Machine-learning estimates, not calculations

ML-r2SCAN+rVV10 gives a P4₂/mnm RuO₂ (101)/P6/mmm FeSn (0001) stack a work of separation of 3.48 J m-2.

ML-r2SCAN+rVV10 predicts that the Zr-terminated aluminium diboride-type ZrB₂ (0001)/Rh (001) interface (remark: this method has passed no lab check, and failed one on pairs that react) has a work of separation of 6.3 J m-2.

ML-r2SCAN+rVV10 gives a P6₃/mcm Zr₅Ge₃ (10-10)/Pnma SrZrO₃ (001) stack (remark: this method failed a lab check: work of separation) a work of separation of 2.44 J m-2.

ML-r2SCAN+rVV10 predicts that a Pm-3m NdCd (111)/Fm-3m CoSi₂ (110) stack has a work of separation of 2.87 J m-2.

ML-r2SCAN+rVV10 predicts that the TiO₂ (101) (anatase type)/Au (001) interface (remark: this method failed a lab check: a work of adhesion's change between two substrates) has a work of separation of 0.55 J m-2.

ML-r2SCAN+rVV10 predicts that a Fm-3m GeTe (111)/P6₃/mmc SrCuAs (10-12) stack has a work of separation of 0.87 J m-2.

ML-r2SCAN+rVV10 predicts that the olivine-type BeAl₂O₄ (100)/Cr (110) interface (remark: this method failed a lab check: a work of adhesion's change between two substrates) has a work of separation of 1.78 J m-2.

ML-r2SCAN+rVV10 gives an I4₁md TaAs (101)/Im-3m Na (110) stack a work of separation of 1.58 J m-2.

ML-r2SCAN+rVV10 gives a Fm-3m Al (110)/P2/c ZnWO₄ (110) stack (remark: this method failed a lab check: work of separation) a work of separation of 1.73 J m-2.

ML-r2SCAN+rVV10 gives a P2₁/c As₂S₃ (010)/P4/nmm BiOI (001) stack a work of separation of 0.21 J m-2.

ML-r2SCAN+rVV10 gives P63/mmc Cr2AlC(10-10) on P4/mmm PdHg(101) a work of separation of 1.79 J m-2.

ML-r2SCAN+rVV10 gives Fm-3m TiC(100) on P6/mmm TiB2(0001) a work of separation of 4.87 J m-2.

ML-r2SCAN+rVV10 gives Imma Zn2SnO4(001) [spinel (100)] on P4/nmm NaMgAs(001) a work of separation of 1.32 J m-2.

ML-r2SCAN+rVV10 predicts that an Im-3m W (111)/Fd-3m C (111) stack (remark: this method failed a lab check: work of separation) has a work of separation of 5.94 J m-2.

ML-r2SCAN+rVV10 gives a Pm-3m TiRu (110)/Fm-3m Li₂Se (111) stack (remark: this method failed a lab check: work of separation) a work of separation of 0.8 J m-2.

ML-r2SCAN+rVV10 predicts that a Pnma NiGe (101)/Pnma PtGe (001) stack has a work of separation of 2.27 J m-2.